hexagonal Ag1 Sc8 Si4 Zn3 (P-6m2, no. 187) by ML-r2SCAN meta-GGA → Im ε_inter at ħω = 0.5 eV 54
orthorhombic Ga1 Mg3 Pd1 (Pmmn, no. 59) by ML-r2SCAN meta-GGA → Im ε_inter at ħω = 0.5 eV 66
monoclinic Au3 Ir2 Pd2 (C2/m, no. 12) by ML-r2SCAN meta-GGA → Im ε_inter at ħω = 0.5 eV 133
orthorhombic Cu1 Hf1 Mg1 Zn3 (Pmmn, no. 59) by ML-r2SCAN meta-GGA → Im ε_inter at ħω = 0.5 eV 62
orthorhombic La1 O1 Te2 (Cmcm, no. 63) by ML-r²SCAN+rVV10 → Im ε_inter at ħω = 0.5 eV 10.8
tetragonal Cr1 Pd2 Rh1 (P4/mmm, no. 123) by ML-r2SCAN meta-GGA → Im ε_inter at ħω = 0.5 eV 111
orthorhombic Hf1 Ni1 Y1 (Pnma, no. 62) by ML-r2SCAN meta-GGA → Im ε_inter at ħω = 0.5 eV 49
trigonal La6 Ni2 Te11 Y3 (P-3m1, no. 164) by ML-r2SCAN meta-GGA → Im ε_inter at ħω = 0.5 eV 21.2
orthorhombic B2 C4 Mn23 (Imm2, no. 44) by ML-r2SCAN meta-GGA → Im ε_inter at ħω = 0.5 eV 61
hexagonal Au1 Ni1 Pd1 (P-62m, no. 189) by ML-r2SCAN meta-GGA → Im ε_inter at ħω = 0.5 eV 90
monoclinic Ag1 Ir1 Ni1 Zn1 (P2/c, no. 13) by ML-r2SCAN meta-GGA → Im ε_inter at ħω = 0.5 eV 78
Gd5Dy15Bi12Te4As4 (P4mm) by ML-r²SCAN+rVV10 → Im ε_inter at ħω = 0.5 eV 11.4
monoclinic Au2 Ir1 Y8 (C2/m, no. 12) by ML-r2SCAN meta-GGA → Im ε_inter at ħω = 0.5 eV 50
orthorhombic Au16 Eu2 Ir3 (Pmma, no. 51) by ML-r2SCAN meta-GGA → Im ε_inter at ħω = 0.5 eV 89
hexagonal B4 Ni1 Ti1 (P6/mmm, no. 191) by ML-r2SCAN meta-GGA → Im ε_inter at ħω = 0.5 eV 57
tetragonal Al2 As2 Ga4 In1 Ti6 (P42/mnm, no. 136) by ML-r2SCAN meta-GGA → Im ε_inter at ħω = 0.5 eV 54